Ba4Zn3F14 (space group No. 189), (10-10)-oriented surface, from the bulk band edges by ML-HSE06 → E_vac − E_VBM 8.24 eV
Ca3Zn(SeO3)4 (space group No. 88), (211)-oriented surface, from the bulk band edges by ML-r²SCAN → E_vac − E_VBM 6.65 eV
SrAgTeH (space group No. 129), (001)-oriented surface, from the bulk band edges by ML-r²SCAN → E_vac − E_VBM 4.89 eV
C10H18O4 (space group No. 2), (201)-oriented surface, from the bulk band edges by ML-r²SCAN → E_vac − E_VBM 6.18 eV
NaBiNiTeO6 (space group No. 4), (100)-oriented surface, from the bulk band edges by ML-HSE06 → E_vac − E_VBM 6.99 eV
BaTe2O6 (space group No. 12), (11-1)-oriented surface, from the bulk band edges by ML-HSE06 → E_vac − E_VBM 6.75 eV
SrSnS2 (space group Pmn21), (230) surface, from the bulk band edges by ML-r2SCAN+rVV10 → E_vac − E_VBM 3.98 eV
Cr2Se2BrCl (space group No. 76), (102)-oriented surface, from the bulk band edges by ML-r2SCAN+rVV10 → E_vac − E_VBM 6.18 eV
KCrSi2O6 (space group C2/c), (100) surface, from the bulk band edges by ML-HSE06 → E_vac − E_VBM 4.36 eV
BaGeWO6 (space group No. 19), (101)-oriented surface, from the bulk band edges by ML-r²SCAN → E_vac − E_VBM 6.80 eV
ZrSi2S6 (space group No. 14), (010)-oriented surface, from the bulk band edges by ML-r2SCAN+rVV10 → E_vac − E_VBM 6.82 eV
Pu5Mg3Cu2F30 (space group Pm), (001) surface, from the bulk band edges by ML-HSE06 → E_vac − E_VBM 9.87 eV
LiAgBiRhO4 (space group Pbcm), (201) surface, from the bulk band edges by ML-HSE06 → E_vac − E_VBM 5.12 eV
ordered Na0.8Li0.2Cl (space group No. 12), (001)-oriented surface, from the bulk band edges by ML-r²SCAN → E_vac − E_VBM 7.03 eV
Tl3Fe2S4 (space group Pnma), (100) surface, from the bulk band edges by ML-HSE06 → E_vac − E_VBM 5.18 eV
Ca2ZnO3 (space group No. 44), (010)-oriented surface, from the bulk band edges by ML-r²SCAN → E_vac − E_VBM 4.15 eV
BeSi2C2 (space group No. 7), (010)-oriented surface, from the bulk band edges by ML-HSE06 → E_vac − E_VBM 5.35 eV
Ca2TiO4 (space group Fd-3m), (100) surface, from the bulk band edges by ML-HSE06 → E_vac − E_VBM 7.32 eV
Ba3MgTa2O9 (space group P-3m1), (0001) surface, from the bulk band edges by ML-r²SCAN → E_vac − E_VBM 3.98 eV
Co2V2O7 (space group P-1), (001) surface, from the bulk band edges by ML-r²SCAN → E_vac − E_VBM 6.59 eV
CaAl2F8 (space group P21/m), (31-1) surface, from the bulk band edges by ML-r²SCAN → E_vac − E_VBM 10.09 eV
Tm(TeO3)Cl (space group Pnma), (010) surface, from the bulk band edges by ML-HSE06 (remark: 4f levels left out) → E_vac − E_VBM 8.19 eV
ordered Hf0.5Ti0.5O2 (space group No. 12), (010)-oriented surface, from the bulk band edges by ML-HSE06 → E_vac − E_VBM 7.97 eV
zirconium(IV) nitride (space group No. 12), (201)-oriented surface, from the bulk band edges by ML-r²SCAN → E_vac − E_VBM 5.34 eV